Estimated by a model fitted to DFT

A Cu–Ta defect pair (CuHf–TaHf) in orthorhombic hafnia (Pca2₁, orthorhombic) was studied in surrogate HSE (remark: shallow levels aren't counted), where its transition level above valence band (+2/+1) equals 0.51 eV.